ML-r2SCAN with hybrid band edges predicts that an a-B0.9Sc0.1O1.29N0.14/4H-SiC gate stack (remark: a learned potential made the glass; this method failed a lab check) has an electron barrier of 3.14 eV. ML-r2SCAN+rVV10 gives Rb4Co3Ni2PdS8 (space group C2) a shear modulus of 16.1 GPa. ML-DFT (r2SCAN) predicts that Na5AlGa4O10 (space group P4/n) has a shear modulus of 40.8 GPa. ML-DFT (r2SCAN) gives KRb2AgPd2F8 (space group C2/m) an energy of formation of -2.09 eV per atom. ML-r2SCAN with hybrid band edges predicts that amorphous Hf0.9Mg0.1O1.9 on InSb (remark: a learned potential made the glass; this method failed a lab check) has an electron barrier of 3.30 eV. ML-r2SCAN+rVV10 gives amorphous Si71Nb22Fe7 oxide (remark: a learned potential made the glass) a Young's modulus of 60 GPa. an ML model of the study of a defect (r2SCAN, against HSE06's band edges) gives interstitial H in Sn4OF6 (space group P212121) (remark: further charges may be stable) a defect's formation energy in mid-gap, under the growth that favours it of 1.32 eV. ML-r2SCAN with HSE06 band edges gives Al-site Cu in GaAlN2 (space group Pmc21) (optimal growth conditions for forming the defect) (remark: further charges may be stable) a formation energy with Fermi level in mid gap of 3.78 eV. ML-DFT (r2SCAN) predicts that PdSnAs (space group Pca21) has a plasma frequency of 3.33 eV. ML-r2SCAN+rVV10 gives BaO(001) with a Fe(110) overlayer (remark: this method failed a lab check) a work of separation of 1.09 J/m². ML-r2SCAN+rVV10 gives a cubic AlP(110)/hexagonal Hf2S(10-12) junction (remark: this method failed a lab check) a work of separation of 2.58 J/m². ML-r2SCAN+rVV10 gives RuSSe in bilayer form (remark: this method failed a lab check) a work of separation of 0.436 J/m².